compound	space group	system	method	remark	result
glassy Ge42Sb8Se50	-	-	ML-r2SCAN+rVV10	a learned potential made the glass	Young's modulus E 28.3 GPa
Sr4As2O	I4/mmm	Sm on Sr's site	ML-r2SCAN+rVV10 with HSE06 band edges	further charges may be stable; 4f levels left out	transition level ε(0/1-) measured from the VBM 2.06 eV
glassy Ge26Si9Te65	-	-	an ML model of a learned potential	-	density (d) 5.01 g/cm^3
Cd2Li6SeO11	P4/mbm	-	ML-r2SCAN	without LO-TO splitting	ω_max(Γ) 835 cm⁻¹